# ML estimates for known or invented materials (not simulated directly)

crystal; symmetry; method; result
Ni2BTi; No. 147; ML-DFT-r2SCAN; estimated energy gap 0.00 eV
Ba2ReTcH18; C2/m; ML-DFT-r2SCAN; hole effective mass mp* 3.9 m₀